Estimates from a network trained on simulations for possibly hypothetical materials (not first-principles results)

| Compound | Space group | System | Method | off-diagonal contribution to lattice thermal conductivity in percent |
|---|---|---|---|---|
| orthorhombic CdScInS$_{4}$ | Imma | calculated at 300 K | ML-DFT (r2SCAN) | 5 |
| Pb2SrTeO6 | C2/c | at 300 K | ML-DFT (r2SCAN) | 31 |